Calculated results with some random noise added

{"formula": "cubic Sc2O3", "sg": "Ia-3", "case": "complex of the Si_Sc substitutional defect and Si substituting for Sc at nearest-neighbour separation", "xc": "approximate HSE06", "binding energy (positive if they attract) (Si_Sc(-1) + Si_Sc(-1) → Si_Sc–Si_Sc(-2)) [eV]": 0.85}